Machine-learning estimates, not calculations

rutile SnO2, extra Co atom between lattice sites and N on the O sublattice on neighbouring sites / ML-predicted HSE06 / reaction energy gain for N_O(-1) + Co_i(+1) → N_O–Co_i(0) 0.92 eV